Estimates, from a fitted model

The ML-estimated a-axis lattice constant of Li3Ga3Cu2 (P42/nnm) is 5.01 Å.
Take the ML-estimated lattice parameter of elpasolite Cs2F6GaK to be 0.83 nm.
KLiS0.92Se0.08 (P4/nmm, tetragonal) has a room-temperature ML-estimated in-plane lattice constant of 4.478 Å.
Lab notebook, p. 12: C4Eu8I9O7 (P3m1, trigonal), ML-estimated lattice constant a = 6.45 Å
Fe5.9Ni3.1S8 (Fm-3m, cubic) displays an ML-estimated lattice parameter of 5.77 Å.
Tb0.2La0.8RhIn5 [P4/mmm, tetragonal]? ML-estimated cell parameter a is 4.953 ångströms.